Machine-learning estimates, not calculations

Calculations on Nb occupying one Hf site as a nearest neighbour of one Cu atom in place of a host Hf atom in monoclinic HfO2 with ML-HSE06 yield an energy gain upon Cu_Hf(-1) + Nb_Hf(+1) → Cu_Hf–Nb_Hf(0) of 0.51 eV.

Calculations on a complex of substitutional Te on the Si site and a single Mg atom replacing Si at nearest-neighbour separation in 4H-SiC with ML-estimated HSE06 yield a binding energy for all-neutral constituents of 4.62 eV.